Estimated by a model fitted to DFT

HfZrO4 [Pc], N on O's site next to Y on Zr's site, an ordered alloy by ML-predicted HSE06 => association energy for neutral defects (energy cost of separating the pair) 1.52 eV
h-BN [P6_3/mmc], Li interstitial defect adjacent to N-site Cl (Li_i–Cl_N) by estimated HSE06 => association energy for Cl_N[0] + Li_i[1−] ⇌ (Cl_N-Li_i)[1−] (energy cost of separating the pair) 2.78 eV
zinc-blende SiC, Li interstitial defect adjacent to C-site Pt (Li_i–Pt_C) by surrogate HSE06 => association energy for Pt_C[1+] + Li_i[1+] ⇌ (Pt_C-Li_i)[2+] (energy cost of separating the pair) 0.12 eV
Ga1 N1, Ga self-interstitial adjacent to Ga-site Sr (Ga_i–Sr_Ga) by estimated HSE06 => association energy for Sr_Ga[1−] + Ga_i[3+] ⇌ (Sr_Ga-Ga_i)[2+] (energy cost of separating the pair) 2.83 eV
zinc-blende GaSb [F-43m], Ti on Ga's site next to a vacancy of Sb by estimated HSE06 => association energy for Ti_Ga[1+] + V_Sb[1−] ⇌ (Ti_Ga-V_Sb)[0] (energy cost of separating the pair) 0.73 eV
corundum (Al2O3), Cu interstitial defect adjacent to Al-site La (Cu_i–La_Al) by estimated HSE06 => association energy for La_Al[0] + Cu_i[1−] ⇌ (La_Al-Cu_i)[1−] (energy cost of separating the pair) 0.76 eV
As1 Ga1, As vacancy adjacent to Ga-site Al (VAs–AlGa) by ML-HSE06 => association energy for Al_Ga[0] + V_As[1−] ⇌ (Al_Ga-V_As)[1−] (energy cost of separating the pair) 0.11 eV
monoclinic HfO2 [P2_1/c], Cu interstitial defect adjacent to an O vacancy (Cu_i–V_O) by surrogate HSE06 => association energy for neutral defects (energy cost of separating the pair) 1.71 eV
diamond cubic Si [Fd-3m], interstitial Mn next to interstitial vanadium (V, which isn't a vacancy) by ML-predicted HSE06 => association energy for Mn_i[0] + vanadium_i[0] ⇌ (Mn_i-vanadium_i)[0] (energy cost of separating the pair) 1.29 eV
diamond (C), H interstitial defect adjacent to substitutional Ga (H_i–Ga_C) by ML-estimated HSE06 => association energy for Ga_C[1−] + H_i[0] ⇌ (Ga_C-H_i)[1−] (energy cost of separating the pair) -0.26 eV
monoclinic Ga2O3, Ga-site Nb adjacent to Ga-site In (NbGa–InGa) by estimated HSE06 => association energy for In_Ga[0] + Nb_Ga[0] ⇌ (In_Ga-Nb_Ga)[0] (energy cost of separating the pair) 0.04 eV
β-Si3N4 [P6_3/m], Si-site Mg adjacent to Si-site Lu (MgSi–LuSi) by ML-estimated HSE06 => association energy for Fermi level in the middle of the gap (energy cost of separating the pair) -1.23 eV
alpha-quartz SiO2, Cu interstitial defect adjacent to Si-site Re (Cu_i–Re_Si) by ML-predicted HSE06 => association energy for Fermi level at the valence band maximum (energy cost of separating the pair) -3.09 eV
wurtzite ZnO [P63mc], Cd on Zn's site next to Si on Zn's site by surrogate HSE06 => association energy for Cd_Zn[0] + Si_Zn[2+] ⇌ (Cd_Zn-Si_Zn)[2+] (energy cost of separating the pair) 0.16 eV
monoclinic ZrO2, vanadium interstitial defect adjacent to O-site N by ML-estimated HSE06 => association energy for N_O[1−] + vanadium_i[2+] ⇌ (N_O-vanadium_i)[1+] (energy cost of separating the pair) 0.93 eV
Ga1 In1 O4 Zn1 [P2/m], Zn-site Be adjacent to O-site As (BeZn–AsO), compositionally ordered alloy by surrogate HSE06 => association energy for As_O[5+] + Be_Zn[0] ⇌ (As_O-Be_Zn)[5+] (energy cost of separating the pair) 1.37 eV